Surrogate-model predictions for known or invented materials (not calculations)

| formula | symmetry | system | functional | E<sub>vac</sub> − E<sub>VBM</sub> [eV] |
|---|---|---|---|---|
| monoclinic LaNiTeO6 | #5 | (11-1) surface plane, from the bulk band edges | ML-r²SCAN | 6.13 |
| Bi2CrRhO6 | R3 | (0001) surface, from the bulk band edges | ML-r2SCAN+U | 4.11 |
| Rb2HgGe | Cmcm | (010) surface, from the bulk band edges | ML-HSE06 | 1.99 |
| BaTe4O9 | C2/c | (100) surface, from the bulk band edges | ML-HSE06 | 6.32 |